# Values estimated by a neural network (not simulated directly)

[ML-HSE06] FeP5O15(30-1) surface [P2_1/m], from the bulk band edges: ionization potential = 10.48 eV
[ML-HSE06] Sc13InGa5N19 (scandium indium gallium nitride) [R3m], (11-20) facet, from the bulk band edges: ionization potential = 4.25 eV
[ML-HSE06] Sr2PtIrO6 [C2/m], (001) surface, from the bulk band edges: ionization potential = 4.30 eV
[ML-r2SCAN] YCuSe2 (yttrium copper selenide) [Pnma], (001) facet, from the bulk band edges: ionization potential = 5.43 eV
[ML-r2SCAN] Al2Si7C7N2(01-11) surface [P3m1], from the bulk band edges: ionization potential = 5.26 eV
[ML-r2SCAN] Bi2Ge2O7(010) surface [C2/m], from the bulk band edges: ionization potential = 5.64 eV
[ML-HSE06] GeYCuTe3(100) surface [P2_1/m], from the bulk band edges: ionization potential = 5.03 eV
[ML-r2SCAN] MnTa2(P2O7)3(10-1) surface [P2_1/c], from the bulk band edges: ionization potential = 7.60 eV
[ML-HSE06] Mg2MnB2N4(20-1) surface [C2/m], from the bulk band edges: ionization potential = 4.09 eV
[ML-r2SCAN+rVV10] C8F6Br2Cl2CuN4(10-2) surface [P2_1/c], from the bulk band edges: ionization potential = 6.47 eV
[ML-HSE06] Sc4Cu3AgSe7S [P21], (001) surface, from the bulk band edges: ionization potential = 5.75 eV
[ML-r2SCAN+rVV10] Ag2CdSiSe2S2(110) surface [Fmm2], from the bulk band edges: ionization potential = 5.73 eV
[ML-HSE06] ZrPbO4 [I41/a], (001) surface, from the bulk band edges: ionization potential = 8.20 eV
[ML-HSE06] LuSbSe3 [C2/c], (100) surface, from the bulk band edges: ionization potential = 5.42 eV
[ML-r2SCAN] Cs6TeO6(01-12) surface [R-3], from the bulk band edges: ionization potential = 2.35 eV
[ML-r2SCAN+rVV10] BeSiAs2(001) surface [I-42d], from the bulk band edges: ionization potential = 5.57 eV
[ML-r2SCAN] BaAgP (barium silver phosphide) [P6_3/mmc], (10-12) facet, from the bulk band edges: ionization potential = 2.84 eV
[ML-HSE06] RbSiBiO4(001) surface [P2_1/c], from the bulk band edges: ionization potential = 5.62 eV
[ML-HSE06] KBiTiVO6(010) surface [Pma2], from the bulk band edges: ionization potential = 5.30 eV
[ML-HSE06] WS2 (tungsten sulfide) [P31m], (10-10) facet, from the bulk band edges: ionization potential = 5.34 eV
[ML-HSE06] C12H15N3O7S(101) surface [P2_1], from the bulk band edges: ionization potential = 6.83 eV
[ML-HSE06] GdInO4 [C2/c], (110) surface, from the bulk band edges: ionization potential = 6.14 eV
[ML-r2SCAN] C6H8Cl3NO(11-1) surface [P2_1/c], from the bulk band edges: ionization potential = 6.31 eV
[ML-r2SCAN+rVV10] MgZn2P2 (magnesium zinc phosphide) [P4_2/nmc], (001) facet, from the bulk band edges: ionization potential = 4.27 eV
[ML-r2SCAN+rVV10] Bi2AsS2(100) surface [C2/m], from the bulk band edges: ionization potential = 4.92 eV
[ML-HSE06] AcRhC2 [P41], (112) surface, from the bulk band edges: ionization potential = 3.57 eV
[ML-HSE06] Rb3CrF6 [Fm-3m], (100) surface, from the bulk band edges: ionization potential = 5.72 eV
[ML-r2SCAN+U] Cs2AgCl2F2 [Cmce], (001) surface, from the bulk band edges: ionization potential = 5.93 eV
[ML-HSE06] LiDyO2 (lithium dysprosium oxide) [R-3m], (10-14) facet, from the bulk band edges (remark: 4f levels left out): ionization potential = 5.84 eV
[ML-r2SCAN] Ba2C3 (barium carbide) [C2/m], (001) facet, from the bulk band edges: ionization potential = 2.23 eV
[ML-r2SCAN] Bi2S3 (bismuth sulfide) [C2/m], (131) facet, from the bulk band edges: ionization potential = 5.62 eV
[ML-HSE06] C20H14(011) surface [P2_1], from the bulk band edges: ionization potential = 5.55 eV